We used a machine-learned model to estimate what the named method would give for every value below; these are not calculations or measurements. Some random noise has been added.

Turning to an extra B atom between lattice sites in the interfacial region of amorphous Tm0.7Al0.3O0.91N0.39/SiGe3(001) (remark: an idealized interface; a learned potential made the glass), the estimated r2SCAN energy of segregation (dopant at the optimal interface site minus dopant in the semiconductor) amounts to about -2.7 eV.
Estimated segregation energy per dopant atom for interstitial C at the interface between Hf2Si and Ge(001) (remark: an idealized interface) (estimated r2SCAN): -4.8 eV.
The estimated HSE06 result for the binding energy (drop in energy from two distant neutral defects to one neutral pair) of an extra Pt atom between lattice sites paired with Cu on the Ge sublattice at nearest-neighbour distance in SiGe, ordered as zinc blende (the real alloy is random) is about 1.5 eV.
Estimated r2SCAN+rVV10 relaxed film-substrate work of separation for Ir(111)/HfO2(111) (baddeleyite structure) with H at 0.13 monolayer coverage between film and substrate (remark: this method failed a lab check: a work of adhesion's change between two substrates): 1.11 J/m².
If you need the defect binding energy (pair and separate parts all uncharged, positive means bound) for an empty S lattice site adjacent to the Fe-on-Mo substitution in bulk 2H-MoS2, estimated HSE06 gives 1.8 eV.
For an extra N atom between lattice sites immediately neighbouring a single Au atom replacing Ge in SiGe, ordered as zinc blende (the real alloy is random), the pair stabilization energy (energy saved by combining two neutral defects into a neutral complex) expected from estimated HSE06 is 0.9 eV.
For Mg on a host lattice site at the interface that Si(001) forms with Nb (remark: an idealized interface), estimated r2SCAN gives the segregation energy (dopant energy at the best interface site minus that inside the semiconductor) as -2.3 eV.
Note that the estimated r2SCAN+rVV10 interfacial work of separation for Cu3Au(111) deposited over 5.9e14 P atoms per square centimetre on tetragonal zirconia-type ZrO2(101) (remark: this method failed a lab check: a work of adhesion's change between two substrates) is about 0.62 J/m².
The estimated r2SCAN functional places the interfacial segregation energy for interstitial Co at an interface site in the TaIr3/Si(110) stack (remark: an idealized interface) at -2.0 eV.
The work of separation (relaxed, with the impurity staying on whichever surface gives the lower energy) obtained with estimated r2SCAN+rVV10 for the Li(110)/Nb-ended NbB2(0001) (aluminium diboride structure) stack with 10.8 atoms of Al per square nanometre between the layers (remark: this method has passed no lab check, and failed one on pairs that react) is 2.3 J/m2.
Modelling the Ru(0001)/GeO2(0001) (quartz structure) interface with Cl at a coverage of 0.85 ML (remark: not checked against measurements) with estimated r2SCAN, one finds that the relaxed adhesion energy (work per area to split the interface, minimized over which surface keeps the impurity) is 0.0 J/m².
